- BaZrO2Te (P4mm): ML-r2SCAN meta-GGA electron band mass 0.6 mₑ